- Cs14Mn7TePb2Cl30 in P4/mmm: ML-r2SCAN+rVV10 and r2SCAN electron Fröhlich parameter α_e 6.6
- Y5MnSe5 in C2/m: ML-r2SCAN+rVV10 imaginary dielectric function ε_2 (interband only) at 0.5 eV 21.5
- Cu2CdSiTe3In in Cm, T = 300 K: ML-r2SCAN+rVV10 frequency below which phonons contribute 50% of κ_L 25.4 cm^-1
- Cu4CoBa2 in I4/mmm: ML-r2SCAN Weiss constant θ -134 K